{"formula": "Ga2InP3", "sg": "Cc, monoclinic", "case": "P on the Ga site (P_Ga)", "xc": "ML-r²SCAN+rVV10 with HSE06 band edges", "remark": "further charges may be stable", "transition level above valence band (+1/0) [eV]": 1.2}